ML estimates (not simulated directly).

- SrTiN2(001) covered by Sr2Ta2O7(010): ML-r²SCAN+rVV10 with HSE06 band edges valence offset (film less substrate) -3.63 eV
- Si(111) covered by Sr4As2O(001): ML-r²SCAN+rVV10 with HSE06 band edges valence offset (film less substrate) -0.75 eV
- P63/mmc MnTe(11-20) on P-4m2 Si3Ge(112) [diamond structure (110)]: ML-r²SCAN+rVV10 with HSE06 band edges valence offset (film less substrate) -0.07 eV
- Fm-3m PbSe(100) on P-3m1 SrMg2Sb2(10-11): ML-r²SCAN+rVV10 with HSE06 band edges valence offset (film less substrate) -0.29 eV